Task: estimate the ML-DFT (r2SCAN) result for Au2Pb on ZnO(000-1).
Answer: interfacial energy 0.7 J m⁻²

Task: estimate the ML-DFT (r2SCAN) result for Ge(111) covered by WC.
Answer: interfacial energy 2.6 J m⁻²

Task: estimate the ML-DFT (r2SCAN) result for InGaAs$_{2}$(001) covered by Hf$_{3}$Si$_{2}$.
Answer: interfacial energy 0.3 J m⁻²

Task: estimate the ML-DFT (r2SCAN) result for c-BN(001) covered by PdSn$_{3}$.
Answer: interfacial energy 4.6 J m⁻²

Task: estimate the ML-DFT (r2SCAN) result for InP(100) covered by ScNi.
Answer: interfacial energy -1.0 J m⁻²

Task: estimate the ML-DFT (r2SCAN) result for Si(100) covered by Zr$_{3}$Cu$_{4}$Si$_{2}$.
Answer: interfacial energy 0.7 J m⁻²

Task: estimate the ML-DFT (r2SCAN) result for LaS on 3C-SiC(110).
Answer: interfacial energy 2.3 J m⁻²

Q: What does ML-DFT (r2SCAN) give for Si(100) covered by NbIr, with Sb segregation?
A: The interfacial energy is 0.5 J m⁻².

Q: What does ML-DFT (r2SCAN) give for Ga$_{2}$AsP(001) covered by ScRe$_{2}$?
A: The interfacial energy is 0.2 J m⁻².

Q: What does ML-DFT (r2SCAN) give for BaSi6 on Si(111), with segregated Al?
A: The interfacial energy is 0.1 J m⁻².

Q: What does ML-DFT (r2SCAN) give for CdTe(001) covered by Pd$_{2}$Ge?
A: The interfacial energy is 0.9 J m⁻².

Task: estimate the ML-DFT (r2SCAN) result for 4H-SiC(000$\bar{1}$) covered by TiPdGe.
Answer: interfacial energy 1.2 J m⁻²

Q: What does ML-DFT (r2SCAN) give for Si(100) covered by LaTe, with Ag segregation?
A: The interfacial energy is 0.7 J m⁻².

Q: What does ML-DFT (r2SCAN) give for HfNi2Ga on AlGaN2(000-1)?
A: The interfacial energy is 0.5 J m⁻².

Q: What does ML-DFT (r2SCAN) give for AlP(001) covered by NbIr$_{3}$?
A: The interfacial energy is 1.1 J m⁻².

Q: What does ML-DFT (r2SCAN) give for In$_{2}$AsP(110) covered by CuS$_{2}$?
A: The interfacial energy is 0.0 J m⁻².